Machine-learning estimates, not calculations

We ran surrogate DFT-HSE06 on Cl on N's site next to La on B's site in BN (space group F-43m) and found that its binding energy (positive if they attract) (Cl_N(+2) + La_B(0) → Cl_N–La_B(+2)) is 0.64 eV.

When Be on Ge's site next to C on Ge's site in diamond-cubic Ge (space group Fd-3m) is calculated with ML-DFT-HSE06, the binding energy (positive if they attract) (Be_Ge(-2) + C_Ge(0) → Be_Ge–C_Ge(-2)) is 0.05 eV.

When Ti on Zn's site next to a vacancy of O in InGaZnO4 (space group P2/m) (an ordered alloy) is calculated with ML-estimated DFT-HSE06, the binding energy (positive if they attract) (Ti_Zn(+2) + v_O(0) → Ti_Zn–v_O(+2)) is -0.23 eV.

When the Ta–Ca complex (Ta_In–Ca_In) in c-In2O3 is calculated with surrogate DFT-HSE06, the binding energy (positive if they attract) (between neutral defects) is 2.98 eV.

When the P–B complex (P_Ge–B_Si) in zinc-blende Si0.5Ge0.5 (chemically ordered alloy) is calculated with ML-DFT-HSE06, the binding energy (positive if they attract) (B_Si(-1) + P_Ge(+1) → B_Si–P_Ge(0)) is 0.3 eV.

We ran ML-estimated DFT-HSE06 on the Si–Nb complex (Si_In–Nb_In) in CuAu-I ordered In0.5Ga0.5As (chemically ordered alloy) and found that its binding energy (positive if they attract) (Fermi level at the conduction band's bottom) is 0.02 eV.

We ran ML-predicted DFT-HSE06 on the Zn–Fe complex (Zn_Ga–Fe_Ga) in GaAs and found that its binding energy (positive if they attract) (Fe_Ga(0) + Zn_Ga(-1) → Fe_Ga–Zn_Ga(-1)) is 0.02 eV.

We ran ML-predicted DFT-HSE06 on the Ni–Zn complex (Ni_i–Zn_Ti) in anatase (TiO2) and found that its binding energy (positive if they attract) (Zn_Ti(-2) + Ni_i(+2) → Zn_Ti–Ni_i(0)) is 0.86 eV.

When the P–F complex (P_O–F_O) in alpha-quartz SiO2 (space group #154) is calculated with ML-predicted DFT-HSE06, the binding energy (positive if they attract) (between neutral defects) is 4.31 eV.

When As on O's site next to interstitial Ni in rhombohedral LaAlO3 (space group R-3c) is calculated with ML-DFT-HSE06, the binding energy (positive if they attract) (As_O(-1) + Ni_i(+1) → As_O–Ni_i(0)) is 0.85 eV.

When the N–Na complex (N_i–Na_Zn) in ZnTe is calculated with ML-predicted DFT-HSE06, the binding energy (positive if they attract) (Na_Zn(-1) + N_i(0) → Na_Zn–N_i(-1)) is 0.32 eV.

When Si on Ga's site next to interstitial Cu in β-Ga2O3 (space group C2/m) is calculated with ML-estimated DFT-HSE06, the binding energy (positive if they attract) (between neutral defects) is 0.7 eV.

When the Si–Al complex (Si_Zr–Al_Zr) in monoclinic ZrO2 is calculated with surrogate DFT-HSE06, the binding energy (positive if they attract) (between neutral defects) is 0.79 eV.

When the Si–C complex (Si_Zn–C_O) in ZnO is calculated with ML-estimated DFT-HSE06, the binding energy (positive if they attract) (C_O(-1) + Si_Zn(+2) + e⁻ → C_O–Si_Zn(0)) is 1.73 eV.

We ran estimated DFT-HSE06 on a defect pair of the vanadium interstitial and a Ta atom occupying an Al lattice site in sapphire (Al2O3) and found that its binding energy (positive if they attract) (Ta_Al(+1) + vanadium_i(+1) → Ta_Al–vanadium_i(+2)) is 0.64 eV.

We ran estimated DFT-HSE06 on the Ni–Si complex (Ni_i–Si_Ga) in GaN and found that its binding energy (positive if they attract) (Si_Ga(+1) + Ni_i(0) → Si_Ga–Ni_i(+1)) is 0.05 eV.

We ran ML-estimated DFT-HSE06 on the Na–N complex (Na_C–N_C) in cubic diamond (C) and found that its binding energy (positive if they attract) (between neutral defects) is 5.9 eV.

We ran ML-predicted DFT-HSE06 on interstitial Li next to interstitial Li in monoclinic HfO2 (space group P21/c) and found that its binding energy (positive if they attract) (Li_i(-1) + Li_i(+1) → Li_i–Li_i(0)) is 0.75 eV.

We ran ML-DFT-HSE06 on Si on Ga's site next to Sn on Ga's site in zinc-blende GaSb (space group F-43m) and found that its binding energy (positive if they attract) (Si_Ga(+1) + Sn_Ga(+1) → Si_Ga–Sn_Ga(+2)) is -0.21 eV.

We ran ML-estimated DFT-HSE06 on the Co–La complex (Co_i–La_Mo) in 2H-MoS2 and found that its binding energy (positive if they attract) (La_Mo(-1) + Co_i(+1) → La_Mo–Co_i(0)) is 0.59 eV.

We ran surrogate DFT-HSE06 on the Sr–S complex (Sr_La–S_O) in hexagonal La2O3 (space group #164) and found that its binding energy (positive if they attract) (S_O(+4) + Sr_La(-1) → S_O–Sr_La(+3)) is 1 eV.

When the P–Be complex (P_Ge–Be_Ge) in alpha-quartz GeO2 is calculated with surrogate DFT-HSE06, the binding energy (positive if they attract) (Be_Ge(-2) + P_Ge(+1) → Be_Ge–P_Ge(-1)) is 1.65 eV.

When the Ti–Nb complex (Ti_Mg–Nb_Mg) in MgO is calculated with ML-DFT-HSE06, the binding energy (positive if they attract) (between neutral defects) is 0.46 eV.

When the Y–W complex (Y_Al–W_Al) in AlN is calculated with ML-DFT-HSE06, the binding energy (positive if they attract) (W_Al(-1) + Y_Al(0) → W_Al–Y_Al(-1)) is 0.4 eV.